{"compound": "Rb(NH3)2Br", "space_group": "Pnma", "method": "ML-r²SCAN+rVV10 shifted to the HSE06 gap", "maximum theoretical PV efficiency for a 0.5-micrometer-thick absorber (direct absorption only) [%]": 0.0}
{"compound": "CaHf(AsO4)2", "space_group": "I-4m2", "method": "ML-r²SCAN shifted to the HSE06 gap", "maximum theoretical PV efficiency for a 0.5-micrometer-thick absorber (direct absorption only) [%]": 0.0}
{"compound": "RbTa13O33", "space_group": "C2/m", "method": "ML-r²SCAN shifted to the HSE06 gap", "maximum theoretical PV efficiency for a 0.5-micrometer-thick absorber (direct absorption only) [%]": 0.0}
{"compound": "ZnSc2SeTe3", "space_group": "P1", "method": "ML-r²SCAN shifted to the HSE06 gap", "maximum theoretical PV efficiency for a 0.5-micrometer-thick absorber (direct absorption only) [%]": 18.1}
{"compound": "MgMnF6", "space_group": "C2/m", "method": "ML-r²SCAN+rVV10 shifted to the HSE06 gap", "maximum theoretical PV efficiency for a 0.5-micrometer-thick absorber (direct absorption only) [%]": 0.0}
{"compound": "ordered Mg2Te0.4Se0.6N2", "space_group": "R-3m", "method": "ML-r²SCAN shifted to the HSE06 gap", "maximum theoretical PV efficiency for a 0.5-micrometer-thick absorber (direct absorption only) [%]": 10.2}
{"compound": "RhTaO4", "space_group": "Pnc2", "method": "ML-r²SCAN shifted to the HSE06 gap", "maximum theoretical PV efficiency for a 0.5-micrometer-thick absorber (direct absorption only) [%]": 5.6}
{"compound": "Ga3Mg2Sb3O14", "space_group": "R-3m", "method": "ML-r²SCAN shifted to the HSE06 gap", "maximum theoretical PV efficiency for a 0.5-micrometer-thick absorber (direct absorption only) [%]": 0.2}
{"compound": "GdV2O6(IO3)", "space_group": "Pbcm", "method": "ML-r²SCAN shifted to the HSE06 gap", "maximum theoretical PV efficiency for a 0.5-micrometer-thick absorber (direct absorption only) [%]": 0.2}
{"compound": "AlTiNbO6", "space_group": "P42nm", "method": "ML-r²SCAN shifted to the HSE06 gap", "maximum theoretical PV efficiency for a 0.5-micrometer-thick absorber (direct absorption only) [%]": 0.1}
{"compound": "sodium yttrium sulfide (NaYS2)", "space_group": "R-3m", "method": "ML-r²SCAN shifted to the HSE06 gap", "maximum theoretical PV efficiency for a 0.5-micrometer-thick absorber (direct absorption only) [%]": 0.0}
{"compound": "CsAuPaS3", "space_group": "Cmcm", "method": "ML-r²SCAN+rVV10 shifted to the HSE06 gap", "maximum theoretical PV efficiency for a 0.5-micrometer-thick absorber (direct absorption only) [%]": 12.8}
{"compound": "Li2BeGeS4", "space_group": "Pnna", "method": "ML-r²SCAN shifted to the HSE06 gap", "maximum theoretical PV efficiency for a 0.5-micrometer-thick absorber (direct absorption only) [%]": 0.1}
{"compound": "K2FrGaF6", "space_group": "Fm-3m", "method": "ML-r²SCAN shifted to the HSE06 gap", "maximum theoretical PV efficiency for a 0.5-micrometer-thick absorber (direct absorption only) [%]": 0.0}
{"compound": "ordered Cs0.25Rb0.75I", "space_group": "Cmmm", "method": "ML-r²SCAN shifted to the HSE06 gap with spin–orbit coupling", "maximum theoretical PV efficiency for a 0.5-micrometer-thick absorber (direct absorption only) [%]": 0.0}
{"compound": "KCdRhF6", "space_group": "Imma", "method": "ML-r²SCAN shifted to the HSE06 gap", "maximum theoretical PV efficiency for a 0.5-micrometer-thick absorber (direct absorption only) [%]": 0.5}
{"compound": "Mg6TaO8", "space_group": "I4/mmm", "method": "ML-r²SCAN+U shifted to the HSE06 gap", "maximum theoretical PV efficiency for a 0.5-micrometer-thick absorber (direct absorption only) [%]": 11.0}
{"compound": "TlCrGeCl6", "space_group": "P312", "method": "ML-r²SCAN+U+rVV10 shifted to the HSE06 gap", "maximum theoretical PV efficiency for a 0.5-micrometer-thick absorber (direct absorption only) [%]": 6.3}
{"compound": "Ca3InF9", "space_group": "Pnma", "method": "ML-r²SCAN shifted to the HSE06 gap", "maximum theoretical PV efficiency for a 0.5-micrometer-thick absorber (direct absorption only) [%]": 0.0}
{"compound": "AuNi2F12", "space_group": "P-1", "method": "ML-r²SCAN+rVV10 shifted to the HSE06 gap", "maximum theoretical PV efficiency for a 0.5-micrometer-thick absorber (direct absorption only) [%]": 22.1}
{"compound": "Sc3Ag6Sb3Se2O19", "space_group": "P-1", "method": "ML-r²SCAN+rVV10 shifted to the HSE06 gap", "maximum theoretical PV efficiency for a 0.5-micrometer-thick absorber (direct absorption only) [%]": 2.4}
{"compound": "Rb2SnBr2Cl2", "space_group": "I4/mmm", "method": "ML-r²SCAN+rVV10 shifted to the HSE06 gap", "maximum theoretical PV efficiency for a 0.5-micrometer-thick absorber (direct absorption only) [%]": 22.2}
{"compound": "In2N2O7", "space_group": "P21/c", "method": "ML-r²SCAN shifted to the HSE06 gap", "maximum theoretical PV efficiency for a 0.5-micrometer-thick absorber (direct absorption only) [%]": 0.0}
{"compound": "C14H28CaN2O12S2", "space_group": "P-1", "method": "ML-r²SCAN+rVV10 shifted to the HSE06 gap", "maximum theoretical PV efficiency for a 0.5-micrometer-thick absorber (direct absorption only) [%]": 0.0}